Q: What does ML-DFT-r2SCAN give for a (312) slab of tetragonal titanium nitride Ti₁₁N₂₀ (P4/mmm)?
A: The tensile surface stress averaged over directions is 1.7 N/m.

Task: estimate the ML-DFT-r2SCAN result for monoclinic Lu-V-Ga compound LuV₆Ga₆ (Cm).
Answer: elastic constant (C11) 221 GPa

Task: estimate the ML-DFT-HSE06 result for sulfur at the phosphorus position in monoclinic strontium phosphide SrP₃ (C2/m) (remark: further charges may be stable).
Answer: transition level below conduction band (0/-1) 0.3 eV

Task: estimate the ML-DFT-r2SCAN result for triclinic ZrTa₃Co₄Ge₃Au (P1̄).
Answer: widest phonon gap 2 cm-1

Q: What does ML-DFT-r2SCAN give for trigonal FrRbSeO₃ (P3̄m1)?
A: The vibrational free energy (298 K) is -20 meV/atom.

Q: What does ML-r2SCAN+rVV10 give for orthorhombic potassium palladium telluride K₂PdTe₂ (Immm) (T/K = 300)?
A: The frequency below which heat is carried (90%) is 80 cm-1.

Task: estimate the ML-DFT-r2SCAN result for monoclinic Sb₃O₇F (Cm).
Answer: mean longitudinal polar phonon 66 meV

Task: estimate the ML-DFT-r2SCAN result for monoclinic calcium gallium silicide CaGaSi₂ (C2).
Answer: highest plasma frequency 3.6 eV

Task: estimate the ML-r2SCAN+rVV10 and r2SCAN result for orthorhombic K₂LiTl₄Cu₂Cl₉ (Pnma).
Answer: strongest infrared line's intensity 373 km/mol

Q: What does ML-DFT-r2SCAN give for monoclinic Mg-Zn-Ag-Ir compound Mg₉Zn₃Ag₁₆Ir₂ (Cm)?
A: The cohesive energy is 2.8 eV/atom.

Task: estimate the ML-DFT-r2SCAN result for monoclinic lanthanum iron nitride La₄Fe₂N (C2/m).
Answer: elastic constant (C44) 20 GPa

Q: What does ML-DFT-r2SCAN give for orthorhombic Mo-Co-Ir compound Mo₂Co₅Ir (Amm2)?
A: The reflectance (550 nm) is 66 %.